| crystal | space group | system | method | remark | result |
|---|---|---|---|---|---|
| SrAcAlTiO6 | P4_2/mmc | neutral vacancy on the strontium sublattice, Sr-rich regime | ML-r²SCAN | - | E_form 9.7 eV |
| matlockite-structured BiOCl(001) covered by In(101) | - | - | ML-r2SCAN+rVV10 | this method failed a lab check | work of separation 0.3 J/m^2 |
| BaAl2HfO6 | C2 | temperature: 300 | ML-r²SCAN | - | average lattice thermal conductivity κL at 300 K without isotope scattering (Boltzmann transport equation, r2SCAN) 3.2 W/m·K |
| GaN with a Si0.7Al0.3O0.74N0.74 overlayer | - | - | ML-r2SCAN with hybrid band edges | a learned potential made the glass; this method failed a lab check | conduction band offset (Si0.7Al0.3O0.74N0.74 relative to GaN) 2.8 eV |